Estimates for ideal, clean interfaces

Nb<sub>3</sub>Ge(100) deposited on rhombohedral LaAlO<sub>3</sub>(01-12)
functional: estimated r2SCAN+rVV10
remark: this method failed a lab check: work of separation
work of separation: 2.63 J/m²

VN(100) deposited on TlBr(100)
functional: estimated r2SCAN+rVV10
remark: this method failed a lab check: work of separation
work of separation: 0.36 J/m²

Li(110) deposited on SrNbO<sub>3</sub>(100)
functional: estimated r2SCAN+rVV10
work of separation: 1.12 J/m²

P63/m LaBr3(11-20) on F-43m InSb(100)
functional: estimated r2SCAN+rVV10
work of separation: 0.29 J/m²

β-Co(100) deposited on AlSb(110)
functional: estimated r2SCAN+rVV10
remark: this method failed a lab check: work of separation
work of separation: 2.2 J/m²

Fd-3m PrPt2(100) on I4/mmm K2HgO2(001)
functional: estimated r2SCAN+rVV10
remark: this method failed a lab check: work of separation
work of separation: 1.3 J/m²

Pnma Ni2Si(100) on P21/m PbTi3O7(100)
functional: estimated r2SCAN+rVV10
remark: this method failed a lab check: work of separation
work of separation: 1.09 J/m²

YTaO<sub>4</sub>(010) deposited on Cs<sub>2</sub>S<sub>3</sub>(110)
functional: estimated r2SCAN+rVV10
work of separation: 0.45 J/m²

PbTi<sub>3</sub>O<sub>7</sub>(100) deposited on NaCl(110)
functional: estimated r2SCAN+rVV10
work of separation: 0.64 J/m²

Pt3Sn(111) on Ta3N5(110) (pseudobrookite structure)
functional: estimated r2SCAN+rVV10
remark: this method failed its lab check
work of separation: 1.57 J/m²

I41/amd Mo2N(001) on Cmc21 SrBi2Ta2O9(100)
functional: estimated r2SCAN+rVV10
remark: this method failed a lab check: work of separation
work of separation: 2.09 J/m²

I4/mcm Co2B(211) on I4/mcm Ni2B(211)
functional: estimated r2SCAN+rVV10
work of separation: 5.05 J/m²

I4/m Ti4O5(101) on F-43m GaP(111)A
functional: estimated r2SCAN+rVV10
remark: this method failed a lab check: work of separation
work of separation: 2.67 J/m²

SnS<sub>2</sub>(0001) deposited on La<sub>2</sub>O<sub>2</sub>S(0001)
functional: estimated r2SCAN+rVV10
work of separation: 0.35 J/m²

VTc(100) deposited on ZrSi<sub>2</sub>(010)
functional: estimated r2SCAN+rVV10
work of separation: 4.96 J/m²

Nb<sub>6</sub>C<sub>5</sub>(11-1) deposited on TiAl<sub>3</sub>(001)
functional: estimated r2SCAN+rVV10
work of separation: 3.53 J/m²